# Machine-learning estimates for materials that may not exist

FeO(OAg) (Pnma, No. 62), T = 300 K; ML-r2SCAN+U; κ_L: 5 W/(m·K)
Mg₂CdTe₂S (Cmc2₁, No. 36), T = 300 K; ML-r2SCAN+rVV10; κ_L: 4 W/(m·K)
SiAlSe₂ (I4̄2d, No. 122), T = 300 K; ML-DFT-r2SCAN; κ_L: 7 W/(m·K)
Zn₂Sc₃CrO₈ (R3̄m, No. 166), T = 300 K; ML-r2SCAN+U; κ_L: 19 W/(m·K)
vanadium(III) oxide hydroxide (R3̄m, No. 166), T = 300 K; ML-r2SCAN+U; κ_L: 30 W/(m·K)
CdCa₃O₄ (P3m1, No. 156), T = 300 K; ML-DFT-r2SCAN; κ_L: 10 W/(m·K)
CuMg₂GaSe₄ (I4̄2m, No. 121), T = 300 K; ML-DFT-r2SCAN; κ_L: 6 W/(m·K)
ZnInTeSe₄ (I4̄, No. 82), T = 300 K; ML-r2SCAN+rVV10; κ_L: 1.2 W/(m·K)
Er₂In₂HgSe₃S₄ (I4, No. 79), T = 300 K; ML-DFT-r2SCAN; κ_L: 0.9 W/(m·K)
SrZn3O4 (Pmn21), at 300 K; ML-DFT-r2SCAN; κ_L: 6 W/(m·K)
Ti(SeO3)2 (P21/c), at 300 K; ML-DFT-r2SCAN; κ_L: 1.4 W/(m·K)
EuFeO₃ (Pnma, No. 62), T = 300 K; ML-r2SCAN+U; κ_L: 6 W/(m·K)
Na₂ZnB₆Te₁₁ (C2/c, No. 15), T = 300 K; ML-DFT-r2SCAN; κ_L: 0.5 W/(m·K)
Au₃AsS₃ (R3c, No. 161), T = 300 K; ML-DFT-r2SCAN; κ_L: 0.9 W/(m·K)
La2VSe4 (C2/m), at 300 K; ML-DFT-r2SCAN; κ_L: 2.1 W/(m·K)
CaGaO(BO₃) (Ccc2, No. 37), T = 300 K; ML-DFT-r2SCAN; κ_L: 3.4 W/(m·K)